CaGa2AlO6 (C2/c, monoclinic) / an ML model of an independent-particle absorption spectrum (r2SCAN, shifted to HSE06's gap) / refractive-index anisotropy at 589 nm 0.84
SrLaSbO (R3m) / ML-r2SCAN+rVV10 shifted to the HSE06 gap / direct optical absorption onset E_onset at 1 μm⁻¹ 1.28 eV
BeLu2S4 (Fd-3m, cubic) / ML-r²SCAN / VB1–VB2 splitting 0.000 eV
Sc3Hf5As8 (R-3m, rhombohedral) / ML-r²SCAN / crystal density 8.51 g cm⁻³
C4H3Br3N2 (P-1) / ML-r²SCAN / r2SCAN gap without SOC 3.54 eV
TiS3 (10-1) on top of SrAu2O4 (110) / ML-r2SCAN+rVV10 with HSE06 band edges / Ec(film) - Ec(substrate) -0.78 eV
B-terminated NbB2 (0001) (aluminium diboride type) covered by Fe (110) / ML-r2SCAN+rVV10 (remark: this method failed a lab check) / Wad (capped at 2γ_metal) 4.82 J/m²
Fe4Ge7 (Cm, monoclinic) / ML-r²SCAN / Poisson coefficient 0.202